# Output of a DFT surrogate for possibly hypothetical materials

PtIn8(PF6)7F6 (space group P1) was studied in ML-HSE, where its ε∞ equals 2.34.
LiZn (100) [Fd-3m]/BaZrO3 (100) [Pm-3m] was studied in ML-r2SCAN+rVV10 with HSE06 band edges (remark: this method failed a lab check), where its Ec − EF at the interface equals 0.59 eV.
Within ML-r2SCANh, Hf3MgSiRh2O12 (space group R3) is found to have a heat of formation of -2.77 eV/atom.
AlHTe (space group I212121) was studied in ML-r2SCAN+rVV10, where its predicted VBM–CBM gap equals 2.29 eV.
Within ML-r2SCAN+rVV10 with HSE06 band edges, Pb2O3 (10-2) [P21/c] on a Cu3TaS4 (110) [P-43m] substrate is found to have a valence band offset of Pb2O3 with respect to Cu3TaS4 of -0.94 eV.
TlBiS2 (space group R-3m) was studied in ML-HSE06+D3, where its heat of formation equals -0.44 eV/atom.
Within ML-r2SCAN+rVV10, glassy silicon boron hafnium oxynitride (B/(Si+B+Hf) = 0.21, Hf/(Si+B+Hf) = 0.08, N/(N+O) = 0.09) (remark: a learned potential made the glass) is found to have a dens. of 2.71 g/cm³.
Within ML-r2SCAN+rVV10, the (2 0 -1) face of LaMg11Al (space group C2/m) is found to have a surface energy of 0.92 J m-2.
PbHfO4 (space group Cmmm) (at 300 K) was studied in ML-r²SCAN, where its lattice thermal conductivity κl in the absence of isotopic disorder equals 20.8 W/(m K).
Within ML-r2SCAN+rVV10, Ca2CdSe3 (space group Cc) is found to have an incompressibility of 38.6 GPa.
Within ML-r2SCAN with HSE06 band edges, the Os/AlN (10-10) interface (remark: this method failed a lab check) is found to have an Ec − EF at the interface of 3.11 eV.
Within ML-r²SCAN, the (10-10) face of CaBa2 (space group P63/mmc) is found to have a surface energy of 0.35 J m-2.
MgPd2O4 (space group Imma) was studied in ML-r2SCAN+U, where its incompressibility equals 153 GPa.
Nb vacancy (Vac_Nb) diffusion in BaNb6O16 (space group Amm2) (ion charge: 2, path: the easiest) was studied in ML-r2SCAN on a learned potential's paths, where its migration barrier equals 2.40 eV.
The (1 0 1) face of Ag2HgGeS4 (space group I-42m) was studied in ML-r²SCAN, where its surface energy equals 0.31 J m-2.
SrTi4O9 (space group Pc) was studied in ML-r²SCAN (remark: without LO-TO splitting), where its highest-frequency Γ mode without LO–TO splitting equals 887 cm⁻¹.
SrPdRhGe2 (space group P4/nmm) was studied in ML-r²SCAN, where its ωp equals 4.25 eV.
Pnma GeSe(100) on P63mc GaN(10-10) was studied in ML-r2SCAN+rVV10 (remark: this method failed a lab check), where its W_sep equals 1.01 J m-2.
The (1 1 0) face of Rb2KAlP2 (space group Ibam) (from the bulk band edges) was studied in ML-HSE, where its ionization energy equals 1.90 eV.
Within ML-r2SCAN with HSE06 band edges, the Ir2P/GaN (0001) interface (remark: this method failed a lab check) is found to have an Ec − EF at the interface of 0.93 eV.
C24F18ClCo2BaO8 (space group P-1) was studied in ML-r2SCAN+rVV10, where its elastic shear modulus equals 7.1 GPa.
KCaMn2(HPO4)2(PO4) (space group C2/c) was studied in ML-HSE, where its predicted VBM–CBM gap equals 5.37 eV.
Within ML-r²SCAN, a neutral Ge vacancy in TiGe (space group P-6m2) (Ge-rich) is found to have an E_form of 1.85 eV.
glassy Zn0.37Sn0.3In0.28Zr0.05O1.49 was studied in ML-r2SCAN+rVV10 (remark: a learned potential made the glass), where its dens. equals 6.36 g/cm³.
Y6O6Te2BrF (space group R3m) was studied in ML-r2SCAN+rVV10, where its elastic shear modulus equals 37.5 GPa.
Cs2Ga(NO3)5 (space group P3221) was studied in ML-r2SCAN+U, where its effective hole mass equals 28.4 mₑ.
Fm-3m BaS(100) on P-31m CaSb2O6(10-12) was studied in ML-r2SCAN+rVV10 (remark: this method failed a lab check), where its W_sep equals 0.86 J m-2.
glassy Hf0.61Si0.25Na0.14O1.79 was studied in ML-r2SCAN+rVV10 (remark: a learned potential made the glass), where its elastic modulus equals 106 GPa.
Within ML-r²SCAN, Nb2CrRu (space group Fm-3m) is found to have an ωp of 4.11 eV.
glassy Ge0.33As0.21Se0.46 was studied in ML-r2SCAN+rVV10 (remark: a learned potential made the glass), where its energy of formation equals -0.09 eV/atom.
Sr0.5Pb0.5TiO3/Na0.5Ag0.5TaO3 on Ba0.5Sr0.5Hf0.5Sn0.5O3(001) was studied in an ML model of a dielectric-dependent hybrid with spin–orbit coupling (remark: this method failed a lab check), where its valence band offset of Sr0.5Pb0.5TiO3 with respect to Na0.5Ag0.5TaO3 equals 0.52 eV.
Within ML-r2SCAN+U, a neutral Sb vacancy defect in La2MnSbO7 (space group C2/m) (under antimony-rich conditions) is found to have an E_form of 7.22 eV.